Estimates for ideal, clean interfaces

1. FeB(210) covered by Y2C3(100): ML-predicted r2SCAN+rVV10 work of separation 2.5 J/m²
2. P-3m1 TiS2(0001) on C2/m Lu2Si2O7(010): ML-predicted r2SCAN+rVV10 work of separation 0.49 J/m²
3. Pnma Ru4Si3(001) on P4/mbm RbAlF4(100): ML-predicted r2SCAN+rVV10 (remark: this method failed a lab check: work of separation) work of separation 0.56 J/m²
4. R-3 Mo3Te4(10-11) on C2/m TaSb2(20-1): ML-predicted r2SCAN+rVV10 work of separation 0.72 J/m²
5. Cu3Au(111)/Sr-terminated SrMoO3(001): ML-predicted r2SCAN+rVV10 (remark: this method has passed no lab check, and failed one on pairs that react) work of separation 1.27 J/m²
6. YSb(100) covered by Pd3Sn(100): ML-predicted r2SCAN+rVV10 work of separation 2.6 J/m²
7. NdN(100) covered by TlF(100): ML-predicted r2SCAN+rVV10 work of separation 0.6 J/m²
8. Fm-3m LaTe(100) on Cmcm HfSi2(010): ML-predicted r2SCAN+rVV10 work of separation 1.91 J/m²
9. Ba2PbO4(110) covered by NbSb2(20-1): ML-predicted r2SCAN+rVV10 (remark: this method failed a lab check: work of separation) work of separation 1.24 J/m²
10. Cr(110)/Ti2N(110): ML-predicted r2SCAN+rVV10 (remark: this method has passed no lab check, and failed one on pairs that react) work of separation 3.26 J/m²
11. R-3m Y2C(0001) on Pa-3 RuTe2(111): ML-predicted r2SCAN+rVV10 (remark: this method failed a lab check: work of separation) work of separation 2.66 J/m²
12. Pd3S(111) covered by WSi2(101): ML-predicted r2SCAN+rVV10 work of separation 3.52 J/m²
13. Sb(0001) covered by LaCu2(0001): ML-predicted r2SCAN+rVV10 work of separation 1.62 J/m²
14. ZrSi(001) covered by PtSi(101): ML-predicted r2SCAN+rVV10 work of separation 2.86 J/m²
15. Nb5Ge3(110) covered by PtTe(0001): ML-predicted r2SCAN+rVV10 work of separation 1.99 J/m²
16. Co2Si(100) covered by Ta2N(10-10): ML-predicted r2SCAN+rVV10 work of separation 5.35 J/m²
17. BaPd(010) covered by hexagonal La(0001): ML-predicted r2SCAN+rVV10 work of separation 1.07 J/m²
18. CaZrO3(010) covered by SrCN2(01-12): ML-predicted r2SCAN+rVV10 work of separation 1.24 J/m²
19. Ge(100) covered by YPd3(100): ML-predicted r2SCAN+rVV10 (remark: this method failed a lab check: work of separation) work of separation 3.7 J/m²
20. PbZrO3(001) covered by ThOTe(001): ML-predicted r2SCAN+rVV10 work of separation 0.55 J/m²
21. Li(110) on B2O3(01−11) (trigonal boria structure): ML-predicted r2SCAN+rVV10 (remark: this method failed a lab check: a work of adhesion's change between two substrates) work of separation 1 J/m²
22. Mo2C(101) covered by Y2BiO2(101): ML-predicted r2SCAN+rVV10 work of separation 2.18 J/m²
23. FeAs2(101) covered by VP(10-10): ML-predicted r2SCAN+rVV10 (remark: this method failed a lab check: work of separation) work of separation 2.56 J/m²
24. CuAu(101)/Sc2O3(110): ML-predicted r2SCAN+rVV10 (remark: this method failed a lab check: a work of adhesion's change between two substrates) work of separation 0.97 J/m²
25. CuAu(101) on Nb-ended NbB2(0001) (aluminium diboride structure): ML-predicted r2SCAN+rVV10 (remark: this method has passed no lab check, and failed one on pairs that react) work of separation 4.02 J/m²
26. As2Se3(010) covered by FeP2(101): ML-predicted r2SCAN+rVV10 work of separation 0.65 J/m²
27. CsN3(101) covered by Li(110): ML-predicted r2SCAN+rVV10 (remark: this method failed a lab check: work of separation) work of separation 0.51 J/m²
28. AgCuS(010) covered by Ge(110): ML-predicted r2SCAN+rVV10 work of separation 1.3 J/m²
29. K(110)/Ti-terminated Ti2SC(0001): ML-predicted r2SCAN+rVV10 (remark: this method has passed no lab check, and failed one on pairs that react) work of separation 0.84 J/m²
30. Cs2PbCl6(111) covered by RbLaS2(0001): ML-predicted r2SCAN+rVV10 work of separation 0.42 J/m²
31. Fm-3m BaS(100) on Fm-3m Li3Sb(100): ML-predicted r2SCAN+rVV10 work of separation 0.98 J/m²
32. YbHg(110) covered by V2AlC(10-10): ML-predicted r2SCAN+rVV10 work of separation 1.87 J/m²